Approximate values from a learned model for known or invented materials:

Crystal & Symmetry & System & Functional & Result \\
\hline
Ba3MoTe5 & P21/m & - & ML-r²SCAN & cohesive energy E_c 3.96 eV per atom \\
C18H11IN2O & P-1 & - & ML-r2SCAN with spin–orbit coupling & spin-splitting parameter α of the valence band 0.0000 eV Å \\
MgSc11TaPt5 & P63mc & - & ML-r²SCAN & cohesive energy E_c 5.37 eV per atom \\
TaTi2Nb5V10Ir6 & R-3m & - & ML-r²SCAN & imaginary permittivity ε″ at 633 nm 38.7 \\
Ba2HgTe3 & Cc & - & ML-r2SCAN+rVV10 & estimated slope of the minimum direct gap vs. ln(V/V_0) -0.37 eV \\
La2PtZn3In4 & P-4m2 & - & ML-r²SCAN & ρ·λ 16.6 ×10⁻¹⁶ Ω m² \\
I-42d CuGaSe2(110)/F-43m BeSe(110) heterointerface & - & - & ML-r2SCAN+rVV10 with HSE06 band edges & conduction-band offset (CuGaSe2 minus BeSe) -1.17 eV \\
CaAsCN & Pnma & (001) surface, from the bulk band edges & ML-HSE & electron affinity χ 2.29 eV \\